Estimates from a network trained on simulations for materials that may not exist

β-Al<sub>1.25</sub>In<sub>0.25</sub>Ga<sub>0.5</sub>O<sub>3</sub>/β-Al<sub>1.25</sub>In<sub>0.5</sub>Ga<sub>0.25</sub>O<sub>3</sub>, strained to β-AlIn<sub>0.25</sub>Ga<sub>0.75</sub>O<sub>3</sub> (−201) | an ML model of a dielectric-dependent hybrid + SOC (remark: this method failed a lab check) | valence band offset E<sub>v</sub>(β-Al<sub>1.25</sub>In<sub>0.25</sub>Ga<sub>0.5</sub>O<sub>3</sub>) − E<sub>v</sub>(β-Al<sub>1.25</sub>In<sub>0.5</sub>Ga<sub>0.25</sub>O<sub>3</sub>): -0.25 eV
PbZr0.25Ti0.75O3/Ba0.5Sr0.5TiO3 on K0.5Ag0.5NbO3(001) | an ML model of a dielectric-dependent hybrid + SOC (remark: this method failed a lab check) | valence band offset E<sub>v</sub>(PbZr<sub>0.25</sub>Ti<sub>0.75</sub>O<sub>3</sub>) − E<sub>v</sub>(Ba<sub>0.5</sub>Sr<sub>0.5</sub>TiO<sub>3</sub>): 0.69 eV
β-AlGaO<sub>3</sub>/β-Al<sub>1.5</sub>In<sub>0.5</sub>O<sub>3</sub>, strained to β-Al<sub>1.5</sub>Ga<sub>0.5</sub>O<sub>3</sub> (−201) | an ML model of a dielectric-dependent hybrid + SOC (remark: this method failed a lab check) | valence band offset E<sub>v</sub>(β-AlGaO<sub>3</sub>) − E<sub>v</sub>(β-Al<sub>1.5</sub>In<sub>0.5</sub>O<sub>3</sub>): -0.25 eV
PbTi<sub>0.25</sub>Ge<sub>0.75</sub>O<sub>3</sub>/LaScO<sub>3</sub>, strained to KNbO<sub>3</sub> (001) | an ML model of a dielectric-dependent hybrid + SOC (remark: this method failed a lab check) | valence band offset E<sub>v</sub>(PbTi<sub>0.25</sub>Ge<sub>0.75</sub>O<sub>3</sub>) − E<sub>v</sub>(LaScO<sub>3</sub>): 0.84 eV
K<sub>0.5</sub>Na<sub>0.5</sub>NbO<sub>3</sub>/Ba<sub>0.5</sub>Sr<sub>0.5</sub>Hf<sub>0.25</sub>Ti<sub>0.75</sub>O<sub>3</sub>, strained to KNbO<sub>3</sub> (001) | an ML model of a dielectric-dependent hybrid + SOC (remark: this method failed a lab check) | valence band offset E<sub>v</sub>(K<sub>0.5</sub>Na<sub>0.5</sub>NbO<sub>3</sub>) − E<sub>v</sub>(Ba<sub>0.5</sub>Sr<sub>0.5</sub>Hf<sub>0.25</sub>Ti<sub>0.75</sub>O<sub>3</sub>): 0.01 eV
β-In<sub>0.25</sub>Ga<sub>1.75</sub>O<sub>3</sub>/β-AlIn<sub>0.25</sub>Ga<sub>0.75</sub>O<sub>3</sub>, strained to β-Al<sub>0.5</sub>Ga<sub>1.5</sub>O<sub>3</sub> (010) | an ML model of a dielectric-dependent hybrid + SOC (remark: this method failed a lab check) | valence band offset E<sub>v</sub>(β-In<sub>0.25</sub>Ga<sub>1.75</sub>O<sub>3</sub>) − E<sub>v</sub>(β-AlIn<sub>0.25</sub>Ga<sub>0.75</sub>O<sub>3</sub>): 0.06 eV
La<sub>0.5</sub>Y<sub>0.5</sub>Al<sub>0.75</sub>In<sub>0.25</sub>O<sub>3</sub>/KNbO<sub>3</sub>, strained to LaAlO<sub>3</sub> (001) | an ML model of a dielectric-dependent hybrid + SOC (remark: this method failed a lab check) | valence band offset E<sub>v</sub>(La<sub>0.5</sub>Y<sub>0.5</sub>Al<sub>0.75</sub>In<sub>0.25</sub>O<sub>3</sub>) − E<sub>v</sub>(KNbO<sub>3</sub>): -0.17 eV
Ba<sub>0.5</sub>Ca<sub>0.5</sub>Sn<sub>0.5</sub>Ti<sub>0.5</sub>O<sub>3</sub>/LaAl<sub>0.5</sub>Ga<sub>0.5</sub>O<sub>3</sub>, strained to SrTiO<sub>3</sub> (001) | an ML model of a dielectric-dependent hybrid + SOC (remark: this method failed a lab check) | valence band offset E<sub>v</sub>(Ba<sub>0.5</sub>Ca<sub>0.5</sub>Sn<sub>0.5</sub>Ti<sub>0.5</sub>O<sub>3</sub>) − E<sub>v</sub>(LaAl<sub>0.5</sub>Ga<sub>0.5</sub>O<sub>3</sub>): -0.35 eV
KTa<sub>0.5</sub>Nb<sub>0.5</sub>O<sub>3</sub>/LaAl<sub>0.25</sub>Lu<sub>0.75</sub>O<sub>3</sub>, strained to LaScO<sub>3</sub> (001) | an ML model of a dielectric-dependent hybrid + SOC (remark: this method failed a lab check) | valence band offset E<sub>v</sub>(KTa<sub>0.5</sub>Nb<sub>0.5</sub>O<sub>3</sub>) − E<sub>v</sub>(LaAl<sub>0.25</sub>Lu<sub>0.75</sub>O<sub>3</sub>): -0.26 eV
K<sub>0.5</sub>Na<sub>0.5</sub>SbO<sub>3</sub>/NaSbO<sub>3</sub>, strained to PbTiO<sub>3</sub> (001) | an ML model of a dielectric-dependent hybrid + SOC (remark: this method failed a lab check) | valence band offset E<sub>v</sub>(K<sub>0.5</sub>Na<sub>0.5</sub>SbO<sub>3</sub>) − E<sub>v</sub>(NaSbO<sub>3</sub>): 0.19 eV
β-Al<sub>0.75</sub>In<sub>0.5</sub>Ga<sub>0.75</sub>O<sub>3</sub>/β-AlGaO<sub>3</sub>, strained to β-Al<sub>0.5</sub>In<sub>0.25</sub>Ga<sub>1.25</sub>O<sub>3</sub> (010) | an ML model of a dielectric-dependent hybrid + SOC (remark: this method failed a lab check) | valence band offset E<sub>v</sub>(β-Al<sub>0.75</sub>In<sub>0.5</sub>Ga<sub>0.75</sub>O<sub>3</sub>) − E<sub>v</sub>(β-AlGaO<sub>3</sub>): 0.05 eV
Ba<sub>0.5</sub>Pb<sub>0.5</sub>TiO<sub>3</sub>/BScO<sub>3</sub>, strained to GdScO<sub>3</sub> (001) | an ML model of a dielectric-dependent hybrid + SOC (remark: this method failed a lab check) | valence band offset E<sub>v</sub>(Ba<sub>0.5</sub>Pb<sub>0.5</sub>TiO<sub>3</sub>) − E<sub>v</sub>(BScO<sub>3</sub>): 0.93 eV